Estimates, from a fitted model

Columns: ML-estimated fundamental gap [eV]; ML-estimated melting point [K]; ML-estimated thermal conductivity [W m⁻¹ K⁻¹]; ML-estimated elastic modulus [gigapascals]; ML-estimated bulk modulus K [GPa]
TaInTe2O8 = 3.9, 1338, 1.4, 100, 58
Mo$_2$AgCu$_2$H$_3$O$_{10}$ = 2.4, 898, 1.6, 60, 57
Cu$_{1.64}$Zn$_{0.36}$O = 2.1, 1362, 3.0, 50, 107
Cu$_2$Se$_{0.91}$GeS$_{2.09}$ = 1.5, 1021, 1.5, 77, 75
Li$_2$EuGeO$_{2.8}$S$_{1.2}$ = 2.6, 1434, 2.6, 90, 67
Ga$_{0.15}$In$_{0.85}$As$_{0.76}$Sb$_{0.24}$ = 0.33, 1033, 4.7, 69, 59
PdSn$_2$Cl$_6$ = 2.4, 504, 0.9, 21, 18.1
La$_2$Ca$_2$O$_5$ = 5.3, 2215, 2.0, 140, 108
CdAg$_2$GeSe$_4$ = 1.4, 1073, 0.55, 40, 49.5
Ba$_5$In$_2$Se$_8$ = 2.3, 1481, 0.72, 50, 36.1
HgRb$_2$Se$_2$ = 2.6, 897, 0.69, 22, 17.8
Co$_4$BaO$_6$ = 1.4, 1729, 3.0, 140, 138
FeGaLa$_3$Te$_7$ = 0.53, 1386, 0.8, 52, 41.2
Ga$_{0.95}$Al$_{0.05}$N = 3.4, 2200, 48, 280, 201
Ce$_{0.01}$La$_{0.99}$O$_8$P$_2$Rb$_3$ = 7.4, 1541, 1.4, 66, 52
La8Sb2S7.5Se7.5 = 1.7, 1551, 0.77, 74, 60
Ag$_2$SnAs$_2$Se$_6$ (P$\bar{3}$) = 1.2, 737, 0.44, 37, 32.4
Al$_6$SbP$_5$ = 1.9, 1934, 16, 110, 83
Li$_2$SiS$_3$ = 4.2, 1124, 4.3, 46, 39.6
Al5Ge(HgS3)4 = 2.7, 1196, 1.0, 53, 43.1
AsSI$_{0.98}$F$_{0.02}$ = 2.0, 532, 1.2, 24, 14.9
La$_{0.294}$Nd$_{0.686}$FeO$_3$ = 2.1, 1882, 3.7, 200, 172
Fe$_{0.2}$Mn$_{0.8}$I$_2$ (P$\bar{3}$m1) = 3.9, 847, 1.2, 23, 17.4
EuTbI$_5$ = 2.6, 962, 0.59, 23, 17.7